# Predictions of a model fitted to DFT for known or invented materials

We ran ML-r²SCAN+rVV10 on a Bi(0001) contact to 1L MoS2 and found that its unrelaxed work of adhesion is 0.3 J/m².
When a NiSi2(110) contact to 1L ZrNCl is calculated with ML-r²SCAN+rVV10, the unrelaxed work of adhesion is 0.3 J/m².
When monolayer ZrS2 on Mo(111) is calculated with ML-r²SCAN+rVV10, the unrelaxed work of adhesion is 2.6 J/m².
When a Nb2CS2 contact to 1L SnS is calculated with ML-r²SCAN+rVV10, the unrelaxed work of adhesion is 0.4 J/m².
When a NiSi2(111) contact to 1L WSi2N4 is calculated with ML-r²SCAN+rVV10, the unrelaxed work of adhesion is 0.3 J/m².
We ran ML-r²SCAN+rVV10 on a HfSiS contact to 1L GaSe and found that its unrelaxed work of adhesion is 0.3 J/m².
We ran ML-r²SCAN+rVV10 on a PdBi2 contact to 1L MoTe2 and found that its unrelaxed work of adhesion is 0.3 J/m².
We ran ML-r²SCAN+rVV10 on a Ru(0001) contact to 1L SnS2 and found that its unrelaxed work of adhesion is 6.3 J/m².
We ran ML-r²SCAN+rVV10 on a TiS2 contact to 1L WSSe (Se side down) and found that its unrelaxed work of adhesion is 0.3 J/m².
We ran ML-r²SCAN+rVV10 on a RuAl(110) contact to 1L Bi2Se3 and found that its unrelaxed work of adhesion is 3.2 J/m².
We ran ML-r²SCAN+rVV10 on an In(101) contact to 1L SnSe2 and found that its unrelaxed work of adhesion is 0.9 J/m².
When monolayer WSSe (Se side down) on Ir(110) is calculated with ML-r²SCAN+rVV10, the unrelaxed work of adhesion is 1.5 J/m².